Surrogate-model predictions

1. cesium fluoride (100) (Fm-3m)/holmium nitride (100) (Fm-3m) stack: ML-predicted r2SCAN+rVV10 work of separation 0.48 J/m²